# Values estimated by a neural network for materials that may not exist (not first-principles results)

compound	space group	case	theory	VBM depth below vacuum [eV]
(1-20)-oriented TiAl2InO6 surface	P-1	-	ML-r2SCAN+U	4.81
(010)-oriented BeBa2O3 surface	C2/c	-	ML-r2SCAN+rVV10	2.97
K2ZrSnTe4	Pbcm	(100) surface	ML-r²SCAN	3.87
(111)-oriented MnCuTeO6 surface	Pc	-	ML-r2SCAN+U	7.04
K2BaThS4	P2/m	(10-1) surface	ML-r2SCAN+rVV10	4.72
Mo2Lu2O9	P21/c	(10-2) surface	ML-r²SCAN	7.54
(001)-oriented FeCuBa2O3S surface	P4/nmm	-	ML-r²SCAN	2.12
(01-12)-oriented HfHgF6 surface	R-3	-	ML-r2SCAN+rVV10	9.62
(110)-oriented ordered Mg0.25Zn0.75S surface	I4/mmm	-	ML-r²SCAN	5.51
(112)-oriented MoW3La4O14 surface	C2/m	-	ML-r²SCAN	3.78
(001)-oriented Hf2Cu2O5 surface	C2/m	-	ML-r²SCAN	5.26
(010)-oriented PbRb2S3 surface	C2/m	-	ML-r²SCAN	4.85
(10-10)-oriented InBiTeO6 surface	P-31c	-	ML-r2SCAN+rVV10	6.36
AlSbO4	P21/c	(11-1) surface	ML-r²SCAN	8.00
(10-2)-oriented ordered CsSe0.5S0.5 surface	P21/c	-	ML-r²SCAN	3.21
(120)-oriented ordered MgTe0.2S0.8 surface	I-4	-	ML-r2SCAN+rVV10	6.24
(0001)-oriented Rb2Ge2O3 surface	R-3m	-	ML-r2SCAN+rVV10	2.56
(0001)-oriented V2Al4O9 surface	P-3c1	-	ML-r²SCAN	4.04
(0001)-oriented MgSc2Te4 surface	R-3m	-	ML-r²SCAN	5.88
(102)-oriented SnTe surface	P21/m	-	ML-r²SCAN	4.42
(10-16)-oriented MnBaS3 surface	P63/mmc	-	ML-r²SCAN	4.98
(100)-oriented Hg2TiCs2F9 surface	Pm	-	ML-r²SCAN	5.14
Cu2ZnO4	I41/amd	(001) surface	ML-r2SCAN+U+rVV10	6.65
(201)-oriented Cs2Cu2Se3O12 surface	P213	-	ML-r²SCAN	6.60